Estimates, from a fitted model

Columns: ML-estimated band gap [electron volts]; ML-estimated bulk modulus [GPa]
Sr0.03Ba1.97NaIO6, 3.55 88
monoclinic NaBr4Au (P21/c), 1.92 13.5
aluminum gallium arsenide Al0.13Ga0.87As, 1.57 75
Ag0.08K0.92TiAsO5, 3.01 74
cubic aluminum indium zinc sulfide Al1.4In0.6ZnS4 (Fd-3m), 2.99 90
potassium vanadium selenide K2V15Se19, 0.30 59
Ge0.1Pb0.9Se0.85S0.15, 0.30 47.2
MgNb2As2O11, 3.60 82
Ba9Ta4Fe2P2O26, 2.25 124
Mn0.6Ca0.4SiN2, 3.26 161
Sr1.92Ca0.08SmSbO6, 4.06 139
lithium gallium phosphide Li3GaP2, 2.23 48.7
magnesium cobalt nitride MgCo0.1N1.9, 2.64 74
strontium erbium nickel oxide SrEr2NiO5, 2.57 145
zinc indium selenide Zn5In2Se8, 2.12 46.9
Rb3Tb4Yb3Te9O30, 3.10 56
CuSbPbS1.77Se1.23, 1.04 36.4
Al2Se2.85Te0.15, 3.01 36.3
Y4GaSb0.9Bi0.1S9 (Aea2), 2.14 66
SrCdSnSe4, 2.08 31.8
cadmium copper chloride Cd0.06Cu0.94Cl, 3.04 38.9
Cs-Cu compound CsCu, 2.35 8.4
CdCoO2, 2.00 159
zinc copper titanium sulfide ZnCuTiS4, 0.72 87